Rough figures, taken from calculations and perturbed at random.

When interstitial C next to interstitial F in diamond cubic Si (Fd-3m) is treated with approximate HSE06, the binding energy (positive if they attract) (between neutral defects) is 2.77 eV.
For the binding energy (positive if they attract) (between neutral defects) of the Si_Hf–Si_Hf pair in hafnium zirconium oxide HfZrO4 (Pc, an ordered alloy), approximate HSE06 yields 1.4 eV.
We report the approximate r2SCAN+rVV10 with HSE06 band edges hole barrier from the lower sheet into the upper for a vertical GaSe/GeSe heterostructure of monolayers (remark: this method failed a lab check: barrier for holes) as about 1.3 eV.
Note on the C_Ga–V_Ga pair in wurtzite GaN: binding energy (positive if they attract) (between neutral defects) with approximate HSE06 is 3.65 eV.
[approximate r²SCAN] The upper bound on the migration barrier (within the (2 0 -1) plane) for Pd_i diffusion in θ-Al2O3 (q=0) is 2.9 eV.
We consider orthorhombic GeS (001) deposited on orthorhombic Si2N2O (110), for which the approximate r2SCAN+rVV10 with HSE06 band edges valence offset (film less substrate) is 2.00 eV.
In this work, the segregation energy from the bulk for substitutional Ga on Si site 1 (1 Ge and 3 Si neighbors) in layer 2 of the a-Ti0.62(Si,Ge)0.38/Si0.5Ge0.5 interface (sample 3) at the approximate HSE06+SOC level is about -0.46 eV.
